Estimates, from a fitted model

For each compound: ML-estimated volume per atom [Å³/atom]; ML-estimated modulus of rigidity [GPa]; ML-estimated formation energy [eV/atom]
CaBAu 17.83, 39, -0.44
Zr₆SbBr₁₂ (space group R3̄, No. 148) 27.9, 16, -1.6
Ba₃MgPdO₆ 15.29, 51, -2.4
Ag₃GdS₃O₁₂ 13.21, 18, -1.6
Sr₂IOF 23.1, 21, -3.1
Na₄CdP₂ 26.6, 13, -0.44
La2MgRh0.25Ir0.75O6 12.34, 61, -2.8
PH2 (space group Fm-3m) 13.65, 4.8, 0.01